Machine-learning estimates, not calculations

Within ML-predicted HSE06, an oxygen interstitial beside a Cu_i interstitial in monoclinic HfO2 (remark: shallow levels aren't counted) is found to have a 0/-1 ionization level above the VBM of 2.96 eV. Within ML-predicted HSE06, the Zr_Sc substitutional defect paired with one B atom in place of a host Sc atom at nearest-neighbour distance in cubic Sc2O3 (remark: shallow levels aren't counted) is found to have a location of ε(-2/-3) above the valence band edge of 5.6 eV. Fe in place of one Ge atom next to substitutional Ga on the Ge sublattice in rutile GeO2 (space group P42/mnm) was studied in ML-HSE06 (remark: shallow levels aren't counted), where its ε(+1/0) referenced to the valence band edge equals 0.49 eV. A complex of substitutional Hf on the Si sublattice and a V_Si vacancy in diamond cubic Si was studied in ML-estimated HSE06 (remark: shallow levels aren't counted), where its +1/0 ionization level above the VBM equals 0.17 eV. Within estimated HSE06, a complex of Fe on the Al site and a vacant O site in alpha-Al2O3 (remark: shallow levels aren't counted) is found to have a thermodynamic +1/0 level above the valence band of 3.71 eV. Interstitial Na and Cl at an interstitial site on neighbouring sites in rhombohedral LaAlO3 was studied in ML-estimated HSE06 (remark: shallow levels aren't counted), where its ε(+1/0) above the valence band maximum equals 3.01 eV. Within ML-HSE06, Ga in place of one Zr atom next to a V_Zr vacancy in monoclinic ZrO2 (remark: shallow levels aren't counted) is found to have a thermodynamic charge transition level (-3/-5) from the valence band of 2.34 eV. Within ML-predicted HSE06, an O interstitial defect next to a vanadium interstitial defect in cubic diamond (carbon) (remark: shallow levels aren't counted) is found to have a transition level above valence band (0/-1) of 3.88 eV. Within ML-estimated HSE06, substitutional carbon on the zirconium sublattice paired with phosphorus on the oxygen site in ZrSiO4 (space group I41/amd) (remark: shallow levels aren't counted) is found to have a ε(+3/+1) referenced to the valence band edge of 2.64 eV. Within ML-predicted HSE06, a vacancy of Ga next to interstitial O in β-Ga2O3 (remark: shallow levels aren't counted) is found to have a transition level above valence band (0/-1) of 1.78 eV. Within surrogate HSE06, a complex of Ca substituting for Si and a Ge_Si substitution in low quartz (SiO2) (remark: shallow levels aren't counted) is found to have a -1/-2 level, VBM-referenced of 3.2 eV. Ti substituting for Ga directly beside one In atom in place of a host Ga atom in wurtzite GaN was studied in ML-HSE06 (remark: shallow levels aren't counted), where its ε(+1/0) − E_V equals 2.88 eV. Interstitial Na beside I on the N site in β-Si3N4 was studied in ML-estimated HSE06 (remark: shallow levels aren't counted), where its ε(+1/-1) referenced to the valence band edge equals 4.54 eV. The F_O-P_Mg pair in B1 MgO was studied in surrogate HSE06 (remark: shallow levels aren't counted), where its transition level above valence band (+4/+2) equals 2.36 eV. Within ML-predicted HSE06, P at a C site paired with a Cu_i interstitial in 4H-SiC (remark: shallow levels aren't counted) is found to have a transition level above valence band (+2/0) of 2.13 eV. Within ML-HSE06, the In_Ga-V_Ga complex in zinc-blende GaP (remark: shallow levels aren't counted) is found to have a -2/-3 charge-state transition energy above the VBM of 1.17 eV.